ML estimates (not first-principles results)

ML-r²SCAN run on chromium diantimonide (Pnnm, no. 58) (remark: without LO-TO splitting) finished: highest phonon wavenumber at q = 0 (without LO–TO splitting) = 252 cm⁻¹
ML-r2SCAN+rVV10 run on GaTeSe3 (P21/c, no. 14) (remark: without LO-TO splitting) finished: highest phonon wavenumber at q = 0 (without LO–TO splitting) = 276 cm⁻¹
ML-r2SCAN+rVV10 run on Fr2LuAgBr6 (Fm-3m, no. 225) (remark: without LO-TO splitting) finished: highest phonon wavenumber at q = 0 (without LO–TO splitting) = 183 cm⁻¹
ML-HSE06 run on Cu3MoO6 (R3, no. 146) (remark: without LO-TO splitting) finished: highest phonon wavenumber at q = 0 (without LO–TO splitting) = 823 cm⁻¹
ML-r2SCAN+rVV10 run on Cs2PdPo2 (Immm) (remark: without LO-TO splitting) finished: highest phonon wavenumber at q = 0 (without LO–TO splitting) = 165 cm⁻¹
ML-r2SCAN+U run on Ca2AcNi7Mo2O22 (P-1) (remark: without LO-TO splitting) finished: highest phonon wavenumber at q = 0 (without LO–TO splitting) = 834 cm⁻¹
ML-r²SCAN run on yttrium disilicide (Cmcm, no. 63) (remark: without LO-TO splitting) finished: highest phonon wavenumber at q = 0 (without LO–TO splitting) = 410 cm⁻¹
ML-r2SCAN+rVV10 run on Sr2Ca2As2O (I4/mmm) (remark: without LO-TO splitting) finished: highest phonon wavenumber at q = 0 (without LO–TO splitting) = 379 cm⁻¹
ML-r2SCAN+rVV10 run on Rb2ZrP2 (Ibam, no. 72) (remark: without LO-TO splitting) finished: highest phonon wavenumber at q = 0 (without LO–TO splitting) = 381 cm⁻¹
ML-r2SCAN+rVV10 run on rubidium tetrathiotungstate (C2/m, no. 12) (remark: without LO-TO splitting) finished: highest phonon wavenumber at q = 0 (without LO–TO splitting) = 504 cm⁻¹
ML-HSE06 run on Cs4Zr5O12 (R-3m) (remark: without LO-TO splitting) finished: highest phonon wavenumber at q = 0 (without LO–TO splitting) = 806 cm⁻¹
ML-r2SCANh run on SrCa2CuPt2O8 (Cc) (remark: without LO-TO splitting) finished: highest phonon wavenumber at q = 0 (without LO–TO splitting) = 686 cm⁻¹
ML-r²SCAN run on Mg2TaGe3MoN9 (Cmc21, no. 36) (remark: without LO-TO splitting) finished: highest phonon wavenumber at q = 0 (without LO–TO splitting) = 931 cm⁻¹
ML-r²SCAN run on Tl3NbS4 (P-1, no. 2) (remark: without LO-TO splitting) finished: highest phonon wavenumber at q = 0 (without LO–TO splitting) = 434 cm⁻¹
ML-r²SCAN run on SrF2 (P42/mnm) (remark: without LO-TO splitting) finished: highest phonon wavenumber at q = 0 (without LO–TO splitting) = 380 cm⁻¹
ML-r²SCAN run on CsNaCdTe2 (Cccm) (remark: without LO-TO splitting) finished: highest phonon wavenumber at q = 0 (without LO–TO splitting) = 194 cm⁻¹
ML-r2SCANh run on BaZn8Ga4MoO18 (Cm, no. 8) (remark: without LO-TO splitting) finished: highest phonon wavenumber at q = 0 (without LO–TO splitting) = 790 cm⁻¹
ML-HSE06 run on SrWO3F2 (Ama2, no. 40) (remark: without LO-TO splitting) finished: highest phonon wavenumber at q = 0 (without LO–TO splitting) = 984 cm⁻¹
ML-r²SCAN run on BaSrScSbO6 (R3, no. 146) (remark: without LO-TO splitting) finished: highest phonon wavenumber at q = 0 (without LO–TO splitting) = 777 cm⁻¹
ML-r2SCAN+rVV10 run on Na3Tl5Br8 (R-3m, no. 166) (remark: without LO-TO splitting) finished: highest phonon wavenumber at q = 0 (without LO–TO splitting) = 161 cm⁻¹
ML-r²SCAN run on AlSiC2 (P-3m1, no. 164) (remark: without LO-TO splitting) finished: highest phonon wavenumber at q = 0 (without LO–TO splitting) = 956 cm⁻¹
ML-r2SCAN+rVV10 run on ordered HgSnSb0.5As1.5 (C2, no. 5) (remark: without LO-TO splitting) finished: highest phonon wavenumber at q = 0 (without LO–TO splitting) = 222 cm⁻¹
ML-r2SCAN+rVV10 run on hafnium ditelluride (P-3m1, no. 164) (remark: without LO-TO splitting) finished: highest phonon wavenumber at q = 0 (without LO–TO splitting) = 183 cm⁻¹
ML-r²SCAN run on TaNb2C3 (C2/m, no. 12) (remark: without LO-TO splitting) finished: highest phonon wavenumber at q = 0 (without LO–TO splitting) = 675 cm⁻¹
ML-r²SCAN run on Li2CaAsBrO4 (Cc, no. 9) (remark: without LO-TO splitting) finished: highest phonon wavenumber at q = 0 (without LO–TO splitting) = 852 cm⁻¹
ML-r2SCAN+U run on Ba2Mn10FeRuO22 (I4/mmm, no. 139) (remark: without LO-TO splitting) finished: highest phonon wavenumber at q = 0 (without LO–TO splitting) = 685 cm⁻¹
ML-r²SCAN run on Be2ZnCd6O9 (P1, no. 1) (remark: without LO-TO splitting) finished: highest phonon wavenumber at q = 0 (without LO–TO splitting) = 722 cm⁻¹
ML-r²SCAN run on C12H19Cl3N2O (P1, no. 1) (remark: without LO-TO splitting) finished: highest phonon wavenumber at q = 0 (without LO–TO splitting) = 3372 cm⁻¹
ML-r2SCAN+U run on Cu2TiO4 (I41/a, no. 88) (remark: without LO-TO splitting) finished: highest phonon wavenumber at q = 0 (without LO–TO splitting) = 702 cm⁻¹
ML-r2SCAN+rVV10 run on Cs2Cd3Si3Ag4Te9O3 (P1) (remark: without LO-TO splitting) finished: highest phonon wavenumber at q = 0 (without LO–TO splitting) = 984 cm⁻¹
ML-r2SCAN+rVV10 run on GaCrS3 (Pnma) (remark: without LO-TO splitting) finished: highest phonon wavenumber at q = 0 (without LO–TO splitting) = 408 cm⁻¹
ML-r2SCAN+U run on FeRh15O24 (P1, no. 1) (remark: without LO-TO splitting) finished: highest phonon wavenumber at q = 0 (without LO–TO splitting) = 657 cm⁻¹